Si1−xGex (x = 0.15625)/InxGa1−xP (x = 0.4375) heterojunction on a (110) GaAs substrate
functional: ML-HSE06 with spin–orbit coupling
remark: this method failed a lab check
E_c(second layer) - E_c(first layer): 0.51 eV

monoclinic intermetallic Ag3AuCd(210) surface (space group P21/m, monoclinic)
functional: ML-r²SCAN
E_vac − E_F: 4.45 eV

Br dissolved in Co (hcp) at 750 K
functional: ML-r²SCAN
GB segregation free energy: -1.09 eV

Cs6Mn2I5Br5 (space group Pnma)
functional: ML-r2SCAN+U+rVV10
electron effective mass: 1.38 m_0